Crystal; Symmetry; System; Theory; Remark; Result
Th3Nb3IrPd; P21/c; -; ML-DFT-r2SCAN; -; heat of formation -0.36 eV atom⁻¹
orthorhombic AgZnGaTe3; Imm2; -; ML-r²SCAN+rVV10; -; m_h* 0.41 m0
film of C2/c BiO2(111) on Pnma Sb2Se3(100); -; -; ML-r²SCAN+rVV10; this method failed a lab check; separation work 0.85 J m-2
triclinic CaAu6Ga3; P1; -; ML-DFT-r2SCAN; -; bulk elastic modulus 91 GPa
orthorhombic Sc2CuS; Cmcm; -; ML-r²SCAN+rVV10; -; heat of formation -1.21 eV atom⁻¹
monoclinic La2HfO5; C2/c; (11-2) facet; ML-DFT-r2SCAN; -; ionisation energy 5.77 eV
monoclinic KBiOCl4; C2/m; -; ML-r²SCAN+rVV10; -; m_h* 3.6 m0
cubic Zn2CuAl; Fm-3m; (110) facet; ML-DFT-r2SCAN; -; work function φ 4.54 eV
orthorhombic BaSr3Au3; Cmcm; -; ML-DFT-PBEsol; -; shear modulus G 13.1 GPa
AlN(11−20) (wurtzite type)/Sb(0001) interface; -; -; ML-r²SCAN+rVV10 with HSE06 band edges; -; Schottky barrier to the conduction band 3.38 eV
non-crystalline W-Y-Zr (31 at.% Y and 13 at.% Zr, balance W); -; -; ML-DFT-r2SCAN; "a learned potential made the glass; the modulus is about 15% above a fully relaxed glass's"; modulus of elasticity in tension 84 GPa
In5Cu2Sn3O14; Amm2; -; ML-DFT-HSE06; -; estimated band gap E_g 0.06 eV